Estimated by a model fitted to DFT

When the rhombohedral Bi(0001)/cubic LuRh$_{2}$(111) interface is calculated with ML-r²SCAN+rVV10, the ideal work of separation is 1.68 J/m^2.
When the orthorhombic NiSi(001)/cubic Laves phase MgCu$_{2}$(100) interface is calculated with ML-r²SCAN+rVV10, the ideal work of separation is 3.37 J/m^2.
We ran ML-r²SCAN+rVV10 on the SiC(110) (F-43m)/cubic CsH(100) interface and found that its ideal work of separation is 1.29 J/m^2.
When the hexagonal MgB$_{2}$(10-11)/body-centered cubic Mo(100) interface is calculated with ML-r²SCAN+rVV10, the ideal work of separation is 4.04 J/m^2.